# A fitted model's guesses (not first-principles results)

| Formula | Symmetry | System | Functional | Ionisation energy [eV] |
|---|---|---|---|---|
| MgVF₆ | C2/m | (201̄) surface plane, from the bulk band edges | ML-r2SCAN+U | 8.46 |
| C₁₄H₈S₄ (dibenzotetrathiafulvalene) | Cc | (111) surface plane, from the bulk band edges | ML-r2SCAN+rVV10 | 5.23 |
| BaS₃O₁₀ | P2₁/c | (100) surface plane, from the bulk band edges | ML-HSE06 hybrid DFT | 9.73 |
| MgHg3As16 | P1 | (110) surface, from the bulk band edges | ML-r2SCAN meta-GGA | 4.92 |
| Na₅Ca₉NbSe₆O₈ | P2₁/c | (010) surface plane, from the bulk band edges | ML-HSE06 hybrid DFT | 4.24 |
| NaTiF₆ | P1̄ | (101̄) surface plane, from the bulk band edges | ML-r2SCAN meta-GGA | 9.78 |
| Sc3As2PbF27 | P63 | (11-20) surface, from the bulk band edges | ML-HSE06 hybrid DFT | 11.78 |
| AlF₃ (aluminium fluoride) | R3m | (101̄0) surface plane, from the bulk band edges | ML-HSE06 hybrid DFT | 12.06 |